Surrogate-model predictions

1. SiC (F-43m), W migration by the vacancy mechanism, 3C, on Si's site, paired with a vacancy of Si, charge -2: ML-estimated HSE06 migration barrier 4.07 eV